Estimated by a model fitted to DFT

crystal	functional	remark	interfacial work of separation [J m⁻²]
cubic FeCo(110) on an orthorhombic YSi(010) substrate	ML-estimated r2SCAN+rVV10	-	2.65
hexagonal Mn5Ge3(10-10) on a monoclinic TaSe3(001) substrate	ML-estimated r2SCAN+rVV10	-	1.01
Pm-3m ZrIr3(100) on Pm-3n W(100)	ML-estimated r2SCAN+rVV10	-	6.2
cubic PrB6(111) on an orthorhombic SrCaGe(100) substrate	ML-estimated r2SCAN+rVV10	this method failed a lab check: work of separation	0.95
cubic NaBr(110) on a cubic MgAl2O4(110) substrate	ML-estimated r2SCAN+rVV10	-	0.73
P-Ti3AlC(110) on a cubic pyrochlore Ca2Nb2O7(110) substrate	ML-estimated r2SCAN+rVV10	this method failed a lab check: work of separation	1.92
3C-Ag(100) on a hexagonal TaSi2(10-11) substrate	ML-estimated r2SCAN+rVV10	-	2.18
I41/a BaWO4(101) on P21/c Bi2O3(010)	ML-estimated r2SCAN+rVV10	-	0.78
FeB-type ZrGe(001) on a body-centered cubic V(110) substrate	ML-estimated r2SCAN+rVV10	-	3.53
thortveitite-structured Y2Si2O7(110)/Ba(110) interface	ML-estimated r2SCAN+rVV10	this method failed a lab check: a work of adhesion's change between two substrates	0.81
hexagonal WN(0001) on a cubic LaPt2(111) substrate	ML-estimated r2SCAN+rVV10	-	4.86
cubic Ge(100) on a trigonal MgAl2C2(0001) substrate	ML-estimated r2SCAN+rVV10	-	1.2